Rough figures, taken from calculations and perturbed at random.

Turning to N migration by the vacancy mechanism in ZrO2 (P21/c, monoclinic, on O's site, paired with a vacancy of O, charge -1), the approximate r2SCAN upper bound on the migration barrier in the (1 0 0) plane amounts to about 2.83 eV.
We report the approximate r²SCAN (VASP, relaxed) E_seg (bulk → site) for the As_Ge substitutional defect with 5 Ti, 2 Ge and 1 Si neighbours in the a-Ti0.50(Si,Ge)0.50 contact layer on Si0.5Ge0.5 (site 11 of sample 11) as about -1.6 eV.
The entry for a substitutional Mg impurity at the B site neighboring a substitutional C impurity at the B site in hexagonal BN records the approximate HSE06 complex binding energy (energy released on pairing) for EF at the VBM as about 0.08 eV.
Approximate HSE06 puts the trap depth Ec − Et (0/−2) for F on O's site next to Y on Ge's site in α-quartz GeO2 (P3121) at about 0.32 eV.
Applied to a substitutional Ga impurity at the Si site neighboring a substitutional B impurity at the Si site in zinc blende Si0.5Ge0.5 (atomically ordered alloy) (remark: B_Si–Ga_Si(-2) can rearrange into a lower defect; B_Si(-1) can rearrange into a lower defect), approximate HSE06 gives the complex binding energy (energy released on pairing) for neutral defects as -0.28 eV.
Entry for a substitutional Zn impurity at the In site neighboring a substitutional Al impurity at the In site in bixbyite In2O3: approximate HSE06 complex binding energy (energy released on pairing) for neutral defects = -0.7 eV.
The approximate r2SCAN value of the metastable trap level Et − Ev (+4/+3) for the H interstitial neighboring a substitutional C impurity at the O site in monoclinic Ga2O3 is about -0.02 eV.
In approximate r²SCAN with HSE06 band edges, the hole injection barrier associated with a CrB/AlGaN2(000-1) Schottky junction (remark: this method failed its lab check) is about 2.9 eV.
